Machine-learning estimates for known or invented materials:

* orthorhombic Fe3MoP2 (space group Pmc21): ML-DFT-r2SCAN longitudinal sound velocity 6.9 km s⁻¹